Estimates, from a fitted model

# ML-estimated volume per atom [Å³]
BrCdH$_{2}$Li$_{2}$N$_{3}$ (P2$_{1}$/c, monoclinic), 13.74
La$_{3}$Bi$_{5}$O$_{12}$ (lanthanum bismuth oxide), 16.87
C$_{10}$H$_{12}$Br$_{2}$MnV$_{4}$O$_{2}$, 11.74
SrB2H14C4Cl4F2, 12.49
Li2Pd2.97Pt0.03B, 12.74
K$_{2}$LiCoI$_{6}$ (potassium lithium cobalt iodide), 36.6
SH4BrC6IO2, 14.92
Nb17Fe5NiO16, 12.57